Estimated by a model fitted to DFT

When a single Sc atom replacing Zr as a nearest neighbour of Hf on the Zr sublattice in Hf0.5Zr0.5O2 in hafnia's polar orthorhombic form, with Hf and Zr in alternate (001) planes is calculated with ML-HSE06, the pair binding energy at total charge -2 is -0.07 eV.